Estimated by a model fitted to DFT

{"formula": "cubic Ni3Si(111) grown on cubic CdO(100)", "xc": "ML-estimated r2SCAN+rVV10", "remark": "this method failed a lab check: work of separation", "work of separation [J/m²]": 1.59}
{"formula": "cubic ScPdSb(110) grown on tetragonal AgAlTe2(110)", "xc": "ML-estimated r2SCAN+rVV10", "work of separation [J/m²]": 1.51}
{"formula": "hexagonal Ti5Si3(10-10) grown on tetragonal TiAlN2(001) [rock salt (100)]", "xc": "ML-estimated r2SCAN+rVV10", "work of separation [J/m²]": 3.4}
{"formula": "P63/mmc NbSe2(0001) on Pm-3m YMg(110)", "xc": "ML-estimated r2SCAN+rVV10", "work of separation [J/m²]": 2.39}
{"formula": "orthorhombic ZrSi2(001) grown on cubic Mo(100)", "xc": "ML-estimated r2SCAN+rVV10", "work of separation [J/m²]": 4.52}
{"formula": "orthorhombic BaPd(010) grown on orthorhombic V2B3(111)", "xc": "ML-estimated r2SCAN+rVV10", "work of separation [J/m²]": 1.65}
{"formula": "I4/mmm ZrAl3(001) on Im-3m K(100)", "xc": "ML-estimated r2SCAN+rVV10", "work of separation [J/m²]": 0.88}
{"formula": "monoclinic Ni3Sn4(001) grown on hexagonal NbN(10-11)", "xc": "ML-estimated r2SCAN+rVV10", "work of separation [J/m²]": 2.95}
{"formula": "cubic Ac(100) grown on tetragonal CuGaSe2(110)", "xc": "ML-estimated r2SCAN+rVV10", "remark": "this method failed a lab check: work of separation", "work of separation [J/m²]": 1.77}
{"formula": "orthorhombic Cu2SnTe3(121) grown on hexagonal Ti(0001)", "xc": "ML-estimated r2SCAN+rVV10", "work of separation [J/m²]": 2.59}
{"formula": "tetragonal Y2BiO2(001) grown on tetragonal MoSi2(001)", "xc": "ML-estimated r2SCAN+rVV10", "work of separation [J/m²]": 2.7}
{"formula": "orthorhombic YSi(010) grown on orthorhombic Ni3B(010)", "xc": "ML-estimated r2SCAN+rVV10", "work of separation [J/m²]": 4.15}
{"formula": "tetragonal CuInSe2(103) grown on tetragonal AlInP2(100) [zincblende (110)]", "xc": "ML-estimated r2SCAN+rVV10", "work of separation [J/m²]": 0.96}
{"formula": "cubic RuAl(110) grown on hexagonal WSe2(0001)", "xc": "ML-estimated r2SCAN+rVV10", "remark": "this method failed a lab check: work of separation", "work of separation [J/m²]": 1.04}
{"formula": "cubic LaNi2(100) grown on hexagonal GaN(10-10)", "xc": "ML-estimated r2SCAN+rVV10", "remark": "this method failed a lab check: work of separation", "work of separation [J/m²]": 2.45}
{"formula": "cubic ScPt(110) grown on trigonal Nd2O2Se(01-11)", "xc": "ML-estimated r2SCAN+rVV10", "remark": "this method failed a lab check: work of separation", "work of separation [J/m²]": 1.23}